Surrogate-model predictions

ML-predicted HSE predicts that the Ti_Hf–Ba_Hf center in HfO2 in Pca21, orthorhombic has a binding energy (positive if they attract) (Fermi level at the host's own trapped hole's level) of 0.16 eV.
ML-predicted HSE gives the F_C–Cr_Si center in 4H-SiC a binding energy (positive if they attract) (Cr_Si(0) + F_C(+2) → Cr_Si–F_C(+2)) of 1.41 eV.